largely disordered Pt3Ru/a-SiO2 gate stack by ML-r2SCAN meta-GGA (remark: a learned potential made the glass; this method failed a lab check) -> effective workfunction Φ_eff 5.16 eV
CrRe/a-Al2O3 gate stack by ML-r2SCAN meta-GGA (remark: a learned potential made the glass; this method failed a lab check) -> effective workfunction Φ_eff 4.16 eV
crystalline Mo3TaC4 on amorphous HfO2 by ML-r2SCAN meta-GGA (remark: a learned potential made the glass; this method failed a lab check) -> effective workfunction Φ_eff 4.26 eV
crystalline Mo3Zn on amorphous HfO2 by ML-r2SCAN meta-GGA (remark: a learned potential made the glass; this method failed a lab check) -> effective workfunction Φ_eff 4.02 eV
HfMo/a-HfSiO4 gate stack by ML-r2SCAN meta-GGA (remark: a learned potential made the glass; this method failed a lab check) -> effective workfunction Φ_eff 3.97 eV
Pb3Ir/a-HfSiO4 gate stack by ML-r2SCAN meta-GGA (remark: a learned potential made the glass; this method failed a lab check) -> effective workfunction Φ_eff 4.23 eV
Y3Nb/a-HfSiO4 gate stack by ML-r2SCAN meta-GGA (remark: a learned potential made the glass; this method failed a lab check) -> effective workfunction Φ_eff 3.70 eV
crystalline Y/a-ZrO2 gate stack by ML-r2SCAN meta-GGA (remark: a learned potential made the glass; this method failed a lab check) -> effective workfunction Φ_eff 3.51 eV
ZrRu on amorphous HfSiO4 by ML-r2SCAN meta-GGA (remark: a learned potential made the glass; this method failed a lab check) -> effective workfunction Φ_eff 3.99 eV
VZn/a-ZrO2 gate stack by ML-r2SCAN meta-GGA (remark: a learned potential made the glass; this method failed a lab check) -> effective workfunction Φ_eff 3.92 eV
Mn3La/a-Al2O3 gate stack by ML-r2SCAN meta-GGA (remark: a learned potential made the glass; this method failed a lab check) -> effective workfunction Φ_eff 3.41 eV
Cu3Tl/a-HfO2 gate stack by ML-r2SCAN meta-GGA (remark: a learned potential made the glass; this method failed a lab check) -> effective workfunction Φ_eff 4.02 eV
Nb3Pb/a-HfO2 gate stack by ML-r2SCAN meta-GGA (remark: a learned potential made the glass; this method failed a lab check) -> effective workfunction Φ_eff 4.01 eV
largely disordered CdTc/a-ZrO2 gate stack by ML-r2SCAN meta-GGA (remark: a learned potential made the glass; this method failed a lab check) -> effective workfunction Φ_eff 3.91 eV
crystalline NbZrC2/a-Al2O3 gate stack by ML-r2SCAN meta-GGA (remark: a learned potential made the glass; this method failed a lab check) -> effective workfunction Φ_eff 3.92 eV
PtW/a-ZrO2 gate stack by ML-r2SCAN meta-GGA (remark: a learned potential made the glass; this method failed a lab check) -> effective workfunction Φ_eff 4.42 eV
Mn3Al/a-SiO2 gate stack by ML-r2SCAN meta-GGA (remark: a learned potential made the glass; this method failed a lab check) -> effective workfunction Φ_eff 4.09 eV
TaHf/a-Al2O3 gate stack by ML-r2SCAN meta-GGA (remark: a learned potential made the glass; this method failed a lab check) -> effective workfunction Φ_eff 3.70 eV
largely disordered CrHf/a-HfO2 gate stack by ML-r2SCAN meta-GGA (remark: a learned potential made the glass; this method failed a lab check) -> effective workfunction Φ_eff 3.56 eV
crystalline VRhC2/a-HfO2 gate stack by ML-r2SCAN meta-GGA (remark: a learned potential made the glass; this method failed a lab check) -> effective workfunction Φ_eff 4.52 eV
Mn3Ba/a-Al2O3 gate stack by ML-r2SCAN meta-GGA (remark: a learned potential made the glass; this method failed a lab check) -> effective workfunction Φ_eff 3.29 eV
crystalline Ti3InN4/a-Al2O3 gate stack by ML-r2SCAN meta-GGA (remark: a learned potential made the glass; this method failed a lab check) -> effective workfunction Φ_eff 3.55 eV
W3V/a-HfO2 gate stack by ML-r2SCAN meta-GGA (remark: a learned potential made the glass; this method failed a lab check) -> effective workfunction Φ_eff 3.83 eV
crystalline TiZrN2/a-Al2O3 gate stack by ML-r2SCAN meta-GGA (remark: a learned potential made the glass; this method failed a lab check) -> effective workfunction Φ_eff 3.21 eV